Estimated by a model fitted to DFT

Task: estimate the ML-estimated r2SCAN+rVV10 result for Sr(001) on N-ended Ti3AlN(001) (antiperovskite structure) (remark: this method has passed no lab check, and failed one on pairs that react).
Answer: work of separation 1.11 J/m²

Task: estimate the ML-estimated r2SCAN+rVV10 result for the Fm-3m Co(111)/I4/mcm RbN3(001) interface (remark: this method failed a lab check: work of separation).
Answer: work of separation 1 J/m²

Task: estimate the ML-estimated r2SCAN+rVV10 result for the P42/mnm TiO2(101)/Ibam SiS2(100) interface.
Answer: work of separation 0.22 J/m²

Q: What does ML-estimated r2SCAN+rVV10 give for I4/mmm K2MgH4(001) on P-3m1 La2O2S(01-11)?
A: The work of separation is 0.45 J/m².

Q: What does ML-estimated r2SCAN+rVV10 give for the Cmcm ScGe(001)/I-4 Ti3Ge(101) interface?
A: The work of separation is 2.72 J/m².

Q: What does ML-estimated r2SCAN+rVV10 give for the P-421c Pd4Se(100)/P63mc GaN(11-20) interface (remark: this method failed a lab check: work of separation)?
A: The work of separation is 2.48 J/m².

Q: What does ML-estimated r2SCAN+rVV10 give for the F-43m ZnS(110)/Pnma Ca3AsN(100) interface?
A: The work of separation is 1.37 J/m².

Task: estimate the ML-estimated r2SCAN+rVV10 result for the P63/mmc Ti(10-10)/C2/m In2Ge2O7(110) interface (remark: this method failed a lab check: work of separation).
Answer: work of separation 4.45 J/m²

Task: estimate the ML-estimated r2SCAN+rVV10 result for the Pm-3n Nb3Pt(100)/Fm-3m BaTe(100) interface (remark: this method failed a lab check: work of separation).
Answer: work of separation 1.75 J/m²

Task: estimate the ML-estimated r2SCAN+rVV10 result for the P4/mmm FePt(100)/I41/amd Sn(110) interface.
Answer: work of separation 2.88 J/m²

Q: What does ML-estimated r2SCAN+rVV10 give for the P3112 V6C5(0001)/Pnma SrCaGe(100) interface (remark: this method failed a lab check: work of separation)?
A: The work of separation is 1.36 J/m².

Q: What does ML-estimated r2SCAN+rVV10 give for the Fm-3m Co(111)/P-3m1 NiTe2(0001) interface?
A: The work of separation is 2.06 J/m².

Q: What does ML-estimated r2SCAN+rVV10 give for Im-3m Li(111) on Fm-3m NaBr(110) (remark: this method failed a lab check: work of separation)?
A: The work of separation is 0.46 J/m².

Task: estimate the ML-estimated r2SCAN+rVV10 result for the Cmcm TiSi2(010)/Fm-3m Au(100) interface.
Answer: work of separation 2.95 J/m²

Q: What does ML-estimated r2SCAN+rVV10 give for the I4/mmm Th2N2Te(101)/Fddd Ag2SeO4(111) interface?
A: The work of separation is 1.8 J/m².

Task: estimate the ML-estimated r2SCAN+rVV10 result for the Pnma Pt2Ge3(100)/Imma MgB7(001) interface (remark: this method failed a lab check: work of separation).
Answer: work of separation 3.24 J/m²

Task: estimate the ML-estimated r2SCAN+rVV10 result for the R-3m Bi3Se4(0001)/I41/amd BaCu2O2(100) interface (remark: this method failed a lab check: work of separation).
Answer: work of separation 0.58 J/m²

Q: What does ML-estimated r2SCAN+rVV10 give for CuPd(110) in contact with TiAl-terminated Ti3AlN(001) (remark: this method has passed no lab check, and failed one on pairs that react)?
A: The work of separation is 3.81 J/m².

Q: What does ML-estimated r2SCAN+rVV10 give for the Pm-3m ErMg(110)/P6322 Ni3N(11-21) interface?
A: The work of separation is 3.83 J/m².

Task: estimate the ML-estimated r2SCAN+rVV10 result for Ir(111) in contact with YAlO3(001) (remark: this method failed a lab check: a work of adhesion's change between two substrates).
Answer: work of separation 1.59 J/m²

Task: estimate the ML-estimated r2SCAN+rVV10 result for the P4/mmm TaRu(110)/I-42d SiO2(001) interface (remark: this method failed a lab check: work of separation).
Answer: work of separation 2.88 J/m²

Task: estimate the ML-estimated r2SCAN+rVV10 result for the Pm-3m PrMg(100)/Fm-3m Co2MnSi(110) interface.
Answer: work of separation 3.11 J/m²

Task: estimate the ML-estimated r2SCAN+rVV10 result for the Pm-3m LaPd3(100)/I4/mmm PbF4(001) interface (remark: this method failed a lab check: work of separation).
Answer: work of separation 6.56 J/m²

Task: estimate the ML-estimated r2SCAN+rVV10 result for Ru(0001) in contact with NaF(110) (remark: this method failed a lab check: a work of adhesion's change between two substrates).
Answer: work of separation 0.64 J/m²

Q: What does ML-estimated r2SCAN+rVV10 give for the C2/m Ni3Sn4(100)/P4/nmm ThOSe(001) interface (remark: this method failed a lab check: work of separation)?
A: The work of separation is 1.25 J/m².

Task: estimate the ML-estimated r2SCAN+rVV10 result for the P-6m2 WC(10-10)/F-43m TmNiSb(100) interface (remark: this method failed a lab check: work of separation).
Answer: work of separation 3.01 J/m²

Q: What does ML-estimated r2SCAN+rVV10 give for Fm-3m YP(100) on Fm-3m Co2MnGe(100)?
A: The work of separation is 3.19 J/m².

Task: estimate the ML-estimated r2SCAN+rVV10 result for the P4/nmm HfSiS(001)/Pnma Ca2Si(001) interface (remark: this method failed a lab check: work of separation).
Answer: work of separation 0.79 J/m²

Q: What does ML-estimated r2SCAN+rVV10 give for the Pmmn Ag3Sn(001)/Cmcm ScGe2(010) interface?
A: The work of separation is 1.73 J/m².

Task: estimate the ML-estimated r2SCAN+rVV10 result for the I4/mcm W5Si3(110)/P6222 NbGe2(10-10) interface.
Answer: work of separation 3.51 J/m²

Task: estimate the ML-estimated r2SCAN+rVV10 result for Hf(0001) on TiO2(101) (rutile structure) (remark: this method failed a lab check: a work of adhesion's change between two substrates).
Answer: work of separation 3.04 J/m²

Task: estimate the ML-estimated r2SCAN+rVV10 result for the Fd-3m ZrMo2(110)/Fm-3m KBr(110) interface (remark: this method failed a lab check: work of separation).
Answer: work of separation 0.75 J/m²